Rough figures, taken from calculations and perturbed at random.

Applied to an indium–oxygen divacancy ($\mathrm{V_{In}}$–$\mathrm{V_{O}}$) in monoclinic IGZO (InGaZnO$_4$) (P2/m, modeled as an ordered alloy), approximate HSE06 gives the metastable transition level ε(+1/0) measured from the VBM as about 0.3 eV.
Using approximate PBE0, we find that the transition level ε(+2/+1) measured from the VBM for substitutional nitrogen on the oxygen site neighboring a scandium monovacancy ($\mathrm{N_{O}}$–$\mathrm{V_{Sc}}$) in cubic scandia (Ia-3) is 2.90 eV.
For the sodium interstitial defect at the interface formed by Si$_{0.75}$Ge$_{0.25}$ on the (001) face of silicon (2D concentration of 1.69×10¹⁴ atoms per cm²) (remark: the alloy is an ordered stand-in), approximate r2SCAN gives the E(solute at interface) − E(solute in bulk Si$_{0.75}$Ge$_{0.25}$) as about -0.01 eV.
The Schottky barrier to the valence band that approximate r²SCAN with HSE06 band edges assigns to an Y$_3$Si$_5$ contact on Ge(110) is about -0.2 eV.
The value we adopt for the approximate r²SCAN+rVV10 interfacial work of separation of Pmn21 WTe2(001) on I4/mmm PbF4(001) (remark: this method failed a lab check: work of separation) is about 0.22 J/m^2.
